Properties predicted by machine learning for real and hypothetical materials

ML-DFT-r2SCAN run on VFe3Pd3Pt9 [P-3m1] finished: predicted electronic band gap = 0.00 eV
an ML model of a dielectric-dependent hybrid + spin-orbit coupling run on β-AlGaO3/β-(AlxGa1−x)2O3 (x = 0.75) heterojunction (substrate: β-Al0.75Ga1.25O3(010)) (remark: this method failed a lab check) finished: conduction-band offset (second layer minus the first layer) = 0.40 eV
an ML model of a dielectric-dependent hybrid + spin-orbit coupling run on KNbxSb1−xO3 (x = 0.5)/AgSbO3 heterojunction (substrate: PbHf0.25Ti0.75O3(001)) (remark: this method failed a lab check) finished: valence-band offset (first layer minus the second layer) = -0.99 eV
ML-r2SCAN+D4 run on NaCl [Pm-3m], (211) surface finished: ionization potential = 6.74 eV
ML-r2SCAN+rVV10 with HSE06 band edges run on cubic NaCl(100) deposited on orthorhombic BiGaO3(001) finished: valence-band offset (film minus the substrate) = -0.97 eV
ML-HSE06 + spin-orbit coupling run on InxGa1−xN (x = 0.1875)/AlxGa1−xN (x = 0.6875) heterojunction (substrate: AlN(0001)) (remark: this method failed a lab check) finished: valence-band offset (first layer minus the second layer) = 0.91 eV
ML-r2SCAN+rVV10 run on C12H6O4S2 [P21/c] finished: electron band mass = 3.4 m_0
ML-r2SCAN+rVV10 with HSE06 band edges run on trigonal HfSe2(0001) deposited on hexagonal In2Se3(10-10) finished: valence-band offset (film minus the substrate) = 0.05 eV
ML-DFT-HSE06 run on Cs6K3V3Fe2O3F20 [I4mm] finished: predicted electronic band gap = 3.48 eV
ML-DFT-r2SCAN run on Ti2Ga/Si(001) stack, with segregated Zn finished: γ_int = 0.43 J/m2
an ML model of a learned potential run on a-Si48Sb20S32 (at.%) finished: density = 3.29 g/cm3
ML-r2SCAN+rVV10 with HSE06 band edges run on tetragonal AgInTe2(110) deposited on tetragonal TeO2(101) finished: valence-band offset (film minus the substrate) = 2.26 eV
ML-DFT-r2SCAN run on Li2Ti2Sb2O [Immm], (1 2 1) surface finished: surface energy σ = 0.62 J/m2
ML-DFT-r2SCAN run on amorphous SiO2/HfO2 gate stack with 75% Th–25% Sc oxide dipole layer (remark: a learned potential made the glass; this method failed a lab check; the HfO2 is largely crystalline) finished: threshold voltage shift ΔV_th = -0.336 V
ML-HSE06 + spin-orbit coupling run on In0.25Ga0.75As0.625P0.375/AlxGa1−xAs (x = 0.375) heterojunction (substrate: In0.3125Ga0.6875As(001)) (remark: this method failed a lab check) finished: valence-band offset (first layer minus the second layer) = 0.05 eV
ML-DFT-r2SCAN run on Lu4Hf3Ge4Mo [P3] finished: bulk elastic modulus = 107 GPa
an ML model of a learned potential run on amorphous Si–Ta–Sc–O (25.7 at.% Si, 4.9 at.% Ta, 2.3 at.% Sc and 67.1 at.% O) finished: density = 2.99 g/cm3
ML-DFT-r2SCAN run on Sc4Th3ReN8 [R-3m], (01-12) surface finished: surface energy σ = 1.15 J/m2
ML-GW (G0W0 from r2SCAN) run on palladium dinitrate [P21/c] finished: predicted electronic band gap = 3.89 eV
ML-DFT-r2SCAN run on amorphous SiO2/HfO2 gate stack with 75% Ga–25% Sm oxide dipole layer (remark: a learned potential made the glass; this method failed a lab check; the HfO2 is largely crystalline) finished: threshold voltage shift ΔV_th = -0.084 V
ML-r2SCAN with hybrid band edges run on 1L-MoS2–a-Ga0.9Y0.1O1.5 interface (remark: a learned potential made the glass; this method failed a lab check) finished: conduction-band offset (insulator minus the semiconductor) = 0.54 eV
ML-DFT-r2SCAN run on MnIrSi [Pnma], (1 1 2) surface finished: work function φ = 4.69 eV
ML-DFT-r2SCAN run on CaMn2TeO8 [C2/m] finished: electron band mass = 2.57 m_0
ML-DFT-r2SCAN run on Rh4InAs3 [Imm2] finished: plasma frequency = 3.12 eV